* Mg/CdS(0001) Schottky junction: ML-DFT-r2SCAN interface energy -1.83 J/m²
* ZrOs2 on F-terminated diamond(001): ML-DFT-r2SCAN interface energy -1.58 J/m²